A fitted model's guesses (not calculations).

ML-r2SCAN with HSE06's shift run on a-Se-As-Te-Ge (23 at.% As, 21 at.% Te and 6 at.% Ge, balance Se) (remark: a learned potential made the glass; this method failed a lab check) finished: estimated Tauc optical gap = 1.20 eV
ML-r2SCAN with HSE06's shift run on a-SiLuON (31.6 at.% Si, 6.9 at.% Lu, 36.8 at.% O and 24.6 at.% N) (remark: a learned potential made the glass; this method failed a lab check) finished: estimated Tauc optical gap = 4.99 eV
ML-r2SCAN with HSE06's shift run on amorphous germanium gallium oxide (Ga/(Ge+Ga) = 0.46) (remark: a learned potential made the glass; this method failed a lab check) finished: estimated Tauc optical gap = 3.82 eV
ML-r2SCAN with HSE06's shift run on amorphous hafnium barium aluminum oxide (Ba/(Hf+Ba+Al) = 0.14, Al/(Hf+Ba+Al) = 0.12) (remark: a learned potential made the glass; this method failed a lab check) finished: estimated Tauc optical gap = 5.57 eV
ML-r2SCAN with HSE06's shift run on amorphous Zr66Ti32Ba2 oxide (remark: a learned potential made the glass; this method failed a lab check) finished: estimated Tauc optical gap = 4.36 eV
ML-r2SCAN with HSE06's shift run on amorphous Hf71Al29 oxynitride with 15% N (remark: a learned potential made the glass; this method failed a lab check) finished: estimated Tauc optical gap = 4.30 eV
ML-r2SCAN with HSE06's shift run on amorphous aluminum bismuth tantalum oxide (Bi/(Al+Bi+Ta) = 0.41, Ta/(Al+Bi+Ta) = 0.11) (remark: a learned potential made the glass; this method failed a lab check) finished: estimated Tauc optical gap = 3.85 eV
ML-r2SCAN with HSE06's shift run on amorphous zirconium aluminum oxide (Zr₀.₈₅Al₀.₁₅O₁.₉₂₅) (remark: a learned potential made the glass; this method failed a lab check) finished: estimated Tauc optical gap = 5.15 eV
ML-r2SCAN with HSE06's shift run on amorphous Ga72B28 oxynitride with 50% N (remark: a learned potential made the glass; this method failed a lab check) finished: estimated Tauc optical gap = 3.29 eV
ML-r2SCAN with HSE06's shift run on amorphous tellurium aluminum oxide (Te₀.₈₅Al₀.₁₅O₁.₉₂₅) (remark: a learned potential made the glass; this method failed a lab check) finished: estimated Tauc optical gap = 3.64 eV
ML-r2SCAN with HSE06's shift run on amorphous gallium potassium lanthanum oxide (Ga₀.₈K₀.₁₄La₀.₀₆O₁.₃₆) (remark: a learned potential made the glass; this method failed a lab check) finished: estimated Tauc optical gap = 3.62 eV
ML-r2SCAN with HSE06's shift run on a-SiCaON (35.4 at.% Si, 4.8 at.% Ca, 28.1 at.% O and 31.7 at.% N) (remark: a learned potential made the glass; this method failed a lab check) finished: estimated Tauc optical gap = 5.07 eV